A fitted model's guesses for materials that may not exist

Compound	Symmetry	Theory	√⟨v_F²⟩ [×10⁵ m/s]
Au6 Ba1 Ge4	P1	ML-DFT-r2SCAN	5.67
Sc2Rh5BeSi2	P4/mbm	ML-DFT-r2SCAN	5.05